Estimated by a model fitted to DFT

* hexagonal germania, silicon-tin pair (Si_{O}–Sn_{Ge}): ML-HSE06 hybrid DFT (remark: shallow levels aren't counted) (−/2−) level relative to the valence band maximum 4.6 eV
* zinc blende gallium(III) arsenide (space group F-43m, cubic), migration of the palladium interstitial, charge state 0: ML-r2SCAN meta-GGA migration barrier 0.38 eV
* 4H-silicon carbide, boron-magnesium pair (B_{Si}–Mg_{Si}): surrogate HSE06 hybrid DFT (remark: shallow levels aren't counted) (−/2−) level's depth below the conduction band minimum 1.94 eV
* h-BN (space group P63/mmc), Be on B's site next to interstitial Cu: ML-predicted HSE06 hybrid DFT E_b ((Be_{B}–Cu_{i})′′ from Be_{B}′ + Cu_{i}′, positive = bound) 0.03 eV
* MgO (space group Fm-3m), Cl migration by the vacancy mechanism, rock-salt, on O's site, paired with a vacancy of O, charge +3: ML-estimated HSE06 hybrid DFT migration barrier 2.18 eV
* La2O3 (space group P-3m1), Pd migration by the interstitial mechanism, hexagonal, charge +3: ML-HSE06 hybrid DFT migration barrier 1.7 eV
* alpha-quartz silicon dioxide (space group P3221, trigonal), hafnium-zinc pair (Hf_{Si}–Zn_{Si}): estimated HSE06 hybrid DFT (remark: shallow levels aren't counted) (−/2−) level's depth below the conduction band minimum 4.65 eV
* diamond-cubic germanium (space group Fd-3m, cubic), migration of the carbon interstitial, charge state -1: surrogate r2SCAN meta-GGA migration barrier 0.45 eV
* diamond (carbon), nitrogen-iron pair (N_{C}–Fe_{i}): ML-HSE06 hybrid DFT E_b (neutral pair from neutral constituents, positive = bound) 2.81 eV
* fluorite cerium dioxide, sodium-yttrium pair (Na_{Ce}–Y_{Ce}): ML-predicted HSE06 hybrid DFT E_b ((Na_{Ce}–Y_{Ce})′′ from Na_{Ce}′ + Y_{Ce}′, positive = bound) 0.43 eV
* monoclinic zirconium dioxide (space group P21/c, monoclinic), migration of the cobalt interstitial, charge state +1: ML-r2SCAN meta-GGA migration barrier 2.81 eV
* wurtzite zinc(II) oxide (space group P63mc, hexagonal), migration of the iron interstitial, charge state +1: surrogate r2SCAN meta-GGA migration barrier 0.47 eV
* hcp ruthenium metal (space group P63/mmc, hexagonal), migration of the S_{Ru}–V_{Ru} pair: ML-r2SCAN meta-GGA migration barrier 1.79 eV
* anatase titania, nitrogen-cobalt pair (N_{O}–Co_{i}): estimated HSE06 hybrid DFT (remark: shallow levels aren't counted) (7+/+) level relative to the valence band maximum 1.89 eV
* wurtzite gallium(III) nitride, phosphorus-tungsten pair (P_{Ga}–W_{Ga}): ML-estimated HSE06 hybrid DFT (remark: shallow levels aren't counted) (5+/4+) level relative to the valence band maximum 0.46 eV
* HZO (space group Pc, monoclinic), titanium-chromium pair (Ti_{Zr}–Cr_{i}), chemically ordered alloy: ML-predicted HSE06 hybrid DFT E_b ((Ti_{Zr}–Cr_{i})•••• from Ti_{Zr}× + Cr_{i}••••, positive = bound) 0.78 eV
* wurtzite aluminum nitride, gallium-oxygen pair (Ga_{Al}–O_{i}): surrogate HSE06 hybrid DFT E_b ((Ga_{Al}–O_{i})• from Ga_{Al}× + O_{i}•, positive = bound) 0 eV
* beta-gallium(III) oxide, indium-molybdenum pair (In_{Ga}–Mo_{Ga}): ML-estimated HSE06 hybrid DFT (remark: shallow levels aren't counted) (3+/2+) level relative to the valence band maximum 1.31 eV
* molybdenite (molybdenum disulphide) (space group P63/mmc, hexagonal), calcium-strontium pair (Ca_{Mo}–Sr_{Mo}): ML-estimated HSE06 hybrid DFT (remark: shallow levels aren't counted) (−/2−) level relative to the valence band maximum 0.81 eV
* zinc blende cadmium telluride (space group F-43m, cubic), oxygen-chlorine pair (O_{Te}–Cl_{i}): ML-estimated HSE06 hybrid DFT E_b (n-type limit, E_F = E_c, positive = bound) 0.4 eV
* diamond cubic silicon (space group Fd-3m, cubic), nitrogen-sodium pair (N_{i}–Na_{i}): ML-estimated HSE06 hybrid DFT E_b (E_F = E_v + E_g/2, positive = bound) 0.91 eV
* bixbyite In2O3 (space group Ia-3), Ca on In's site next to interstitial O: ML-predicted HSE06 hybrid DFT E_b (neutral pair from neutral constituents, positive = bound) 1.51 eV
* monoclinic hafnia, nitrogen-nitrogen pair (N_{i}–N_{i}): estimated HSE06 hybrid DFT E_b ((N_{i}–N_{i})× from N_{i}× + N_{i}×, positive = bound) 1.87 eV
* α-aluminum oxide, iron-lanthanum pair (Fe_{Al}–La_{Al}): surrogate HSE06 hybrid DFT (remark: shallow levels aren't counted) (−/2−) level relative to the valence band maximum 7.37 eV